# Machine-learning estimates for known or invented materials

Lu3O4 (space group Pnma), (001) surface | ML-r2SCAN+rVV10 | specific surface energy 1.4 J/m2
tetragonal SmNi4P2 (space group P4_2/mnm), (100) surface plane | ML-r²SCAN | specific surface energy 1.8 J/m2
tetragonal LaScAg (space group P4/nmm), (001) surface plane | ML-r²SCAN | specific surface energy 0.8 J/m2
rhombohedral In3SbS3 (space group R3m), (11-20) surface plane | ML-r2SCAN+rVV10 | specific surface energy 0.5 J/m2
InW3N6 (space group Pmm2), (101) surface | ML-r²SCAN | specific surface energy 0.7 J/m2
monoclinic KTmAgO2 (space group P2_1/m), (100) surface plane | ML-r²SCAN | specific surface energy 0.4 J/m2
tetragonal Sr12P2NO3 (space group P4/mmm), (102) surface plane | ML-r²SCAN | specific surface energy 0.4 J/m2
Hf4TiMn3O16 (space group C2/m), (001) surface | ML-r2SCAN+U | specific surface energy 1.3 J/m2
orthorhombic Sr6Ag2Rh (space group Immm), (011) surface plane | ML-r²SCAN | specific surface energy 0.5 J/m2
ScV3C2 (space group P42), (110) surface | ML-r2SCAN+rVV10 | specific surface energy 2.6 J/m2
TaMo7Ge16 (space group I4/mmm), (103) surface | ML-r²SCAN | specific surface energy 1.6 J/m2
orthorhombic potassium metazirconate (space group Cmcm), (110) surface plane | ML-r²SCAN | specific surface energy 0.5 J/m2
Pr2O2Po (space group I4/mmm), (102) surface | ML-r²SCAN | specific surface energy 0.8 J/m2
triclinic Ga5SiAs3S (space group P1), (013) surface plane | ML-r2SCAN+rVV10 | specific surface energy 0.9 J/m2
Nb5MgGe2 (space group P-42m), (100) surface | ML-r²SCAN | specific surface energy 1.9 J/m2
monoclinic Gd2MgPtO6 (space group P2_1/c), (100) surface plane | ML-r²SCAN | specific surface energy 1.7 J/m2
orthorhombic Ir2Sn (space group Pnma), (001) surface plane | ML-r²SCAN | specific surface energy 1.5 J/m2
trigonal Cd2Al2S5 (space group P-3m1), (10-14) surface plane | ML-r²SCAN | specific surface energy 0.3 J/m2
rhombohedral Bi8Se3 (space group R-3m), (0001) surface plane | ML-rev-vdW-DF2 | specific surface energy 0.2 J/m2
cubic PdCuAu6 (space group Fm-3m), (110) surface plane | ML-r²SCAN | specific surface energy 1.1 J/m2
rhombohedral ZnCo3NiAl5 (space group R3m), (02-21) surface plane | ML-r²SCAN | specific surface energy 2.0 J/m2
monoclinic Ta3AsTe2 (space group C2/m), (10-1) surface plane | ML-GGA-PBEsol | specific surface energy 0.4 J/m2
Ba2Ag3P4 (space group Ibam), (211) surface | ML-r²SCAN | specific surface energy 0.6 J/m2
monoclinic Rb6Ge2O7 (space group P2_1/c), (10-1) surface plane | ML-r²SCAN | specific surface energy 0.4 J/m2